Learned estimates of DFT results for known or invented materials

With ML-r2SCAN+rVV10, we obtain for HgGaSi5As3 [P1] a predicted VBM–CBM gap of 0.89 eV.